# Output of a DFT surrogate for known or invented materials

| Compound | Space group | Case | Functional | Remark | ε(+/0) − Ev [eV] |
|---|---|---|---|---|---|
| ordered AgGaSe0.5S1.5 | #5 | Y substituting for Ga | ML-DD-RSH-CAM | further charges may be stable | 0.22 |
| Ca3HfZr2N6 | #12 | Cu interstitial | ML-HSE06 | further charges may be stable | 1.43 |
| Lu4Ti3O12 | P-1 | interstitial Ti | ML-r2SCAN with HSE06 band edges | further charges may be stable | 4.18 |
| ABW-type RbAlSiO4 | - | As substituting for Si | ML-HSE06 | further charges may be stable | 4.02 |
| olivine-type Mg2GeSe4 | - | Al substituting for Mg | ML-r2SCAN with HSE06 band edges | further charges may be stable | 2.07 |
| AgInO2 | #166 | Ga substituting for O | ML-HSE06 | further charges may be stable | 1.17 |
| Ba2TiS4 | #11 | Al substituting for Ti | ML-r2SCAN+rVV10 with HSE06 band edges | further charges may be stable | 0.68 |
| CaO2 | #15 | H interstitial | ML-HSE06 | further charges may be stable | 1.03 |
| YVO4 | I41/a | V on Y's site | ML-HSE06 | further charges may be stable | 1.86 |
| Bi4NiS7 | #12 | Pd substituting for Bi | ML-r2SCAN+rVV10 with HSE06 band edges | further charges may be stable | 0.42 |
| CaZnSi2N4 | I-4 | Zn on Si's site | ML-HSE06 | further charges may be stable | 0.84 |
| MgSe | #186 | In substituting for Mg | ML-HSE06 | further charges may be stable | 3.07 |
| ordered CaSe0.5S0.5 | #166 | Se vacancy defect | ML-r2SCAN+rVV10 with HSE06 band edges | further charges may be stable | 2.49 |
| corundum-type Tl2O3 | - | interstitial O | ML-r²SCAN | further charges may be stable | 0.64 |
| LiInW3O8 | P3m1 | interstitial H | ML-r2SCAN with HSE06 band edges | further charges may be stable | 1.56 |
| Y6MoO12 | R-3 | interstitial O | ML-r2SCAN with HSE06 band edges | further charges may be stable | 1.08 |
| Sr7Sm6Ge2O20 | P1 | Cl on O's site | ML-HSE06 | further charges may be stable; 4f levels left out | 4.44 |
| Lu2O3 | C2/m | interstitial O | ML-DD-RSH-CAM | further charges may be stable | 1.39 |
| Bi25GaO39 | #1 | Ni substituting for Ga | ML-HSE06 | further charges may be stable | 0.35 |
| Mg4HfN4 | Pnnm | interstitial N | ML-r2SCAN with HSE06 band edges | further charges may be stable | 1.14 |
| ZnSiP2 | #122 | interstitial P | ML-r2SCAN with HSE06 band edges | further charges may be stable | 1.01 |
| P | #64 | H interstitial | ML-r2SCAN+rVV10 with HSE06 band edges | further charges may be stable | 0.19 |
| SnO2 | P42/mnm | In on Sn's site | ML-HSE06 | further charges may be stable | 0.13 |
| In2O3 | Ia-3 | Al on In's site | ML-r2SCAN with HSE06 band edges | further charges may be stable | 0.64 |